Surrogate-model predictions

Crystal, Space group, Case, Functional, Result
α-quartz GeO2, P3121, "Hf at a Ge site paired with an extra, interstitial Na atom", ML-estimated HSE06, E_B (neutral) 0.28 eV
α-quartz SiO2, -, Cd_Si substitutional defect directly beside Li at an interstitial site, estimated HSE06, charge-conserving binding energy for Cd_Si(-1) + Li_i(+1) → Cd_Si–Li_i(0) 1.69 eV